Task: estimate the ML-r2SCAN with HSE06 band edges result for the RuAl/ZnO(101̄0) interface (remark: this method failed a lab check).
Answer: Schottky barrier to the conduction band -0.18 eV

Task: estimate the ML-r²SCAN result for a neutral boron vacancy defect (Vac_B) in strontium diboride (SrB₂) (P6/mmm) (B-rich growth conditions).
Answer: defect formation energy 1.18 eV